Estimated by a model fitted to DFT

formula, method, remark, ideal work of separation [J/m2]
Fm-3m K₂O(111)/P6₃/mmc K₃Sb(10-10) junction, estimated r²SCAN+rVV10, -, 0.3
Fm-3m Au(100)/Fm-3m Mg₂Ge(110) junction, estimated r²SCAN+rVV10, this method failed a lab check: work of separation, 2.2
Pm-3m ErMg(111)/Pmc2₁ AlGaN₂(010) [wurtzite (10-10)] junction, estimated r²SCAN+rVV10, this method failed a lab check: work of separation, 2.8
Fm-3m TaC(100) on Pm-3m Na3OCl(110), estimated r²SCAN+rVV10, this method failed a lab check: work of separation, 0.5
Pm-3m NbRh3(111) on Fm-3m Al(111), estimated r²SCAN+rVV10, -, 5
I4/mcm Mo2B(001) on Pnma Cr3C2(100), estimated r²SCAN+rVV10, -, 5.6
Fm-3m Li₂Te(111)/R-3m YOF(0001) junction, estimated r²SCAN+rVV10, -, 0.4
P4/mmm SrNb₄O₆(001)/Pm-3m BaZrO₃(100) junction, estimated r²SCAN+rVV10, this method failed a lab check: work of separation, 2.7
Pm-3m TbZn(100)/P4/mbm Hf₃Ge₂(110) junction, estimated r²SCAN+rVV10, -, 3.3
Fm-3m La(111)/P4/nmm LaCuOSe(100) junction, estimated r²SCAN+rVV10, this method failed a lab check: work of separation, 1.9
Ca(001)/quartz-type SiO₂(0001), estimated r²SCAN+rVV10, this method failed a lab check: a work of adhesion's change between two substrates, 0.3
Im-3m Na(110) on I-42d ZnSiAs2(110), estimated r²SCAN+rVV10, this method failed a lab check: work of separation, 1.2
Im-3m Na(100) on F-43m ZnSe(110), estimated r²SCAN+rVV10, this method failed a lab check: work of separation, 0.6
Al(001)/PbF₂(110), estimated r²SCAN+rVV10, this method failed a lab check: a work of adhesion's change between two substrates, 0.8
Im-3m Na(100)/I4₁/amd MoB(001) junction, estimated r²SCAN+rVV10, -, 1.4
I4/mmm WSi₂(001)/P6₃/mmc Sr(10-10) junction, estimated r²SCAN+rVV10, -, 2.4
R-3m Ba₃Nb₂O₈(0001)/6H SiC(0001)A junction, estimated r²SCAN+rVV10, -, 2.3
P4/mmm TiAl(110)/Pm-3m Pd₃Sn(100) junction, estimated r²SCAN+rVV10, -, 5
R-3 Ba₂BiSbO₆(10-14)/R-3m KLuS₂(10-14) junction, estimated r²SCAN+rVV10, -, 0.9
P4/nmm LaOF(101) on R-3m KPrO2(0001), estimated r²SCAN+rVV10, -, 0.3
I4/mmm In(001) on I4/m Ga2Te5(101), estimated r²SCAN+rVV10, this method failed a lab check: work of separation, 0.7
P-31m CdAs₂O₆(10-11)/Pnna BiNbO₄(110) junction, estimated r²SCAN+rVV10, -, 1.3
R3m InSe(0001) on P-3m1 SrZn2P2(0001), estimated r²SCAN+rVV10, -, 0.5
R-3m Ti5Al2C3(0001) on Fm-3m SrF2(111), estimated r²SCAN+rVV10, this method failed a lab check: work of separation, 0.9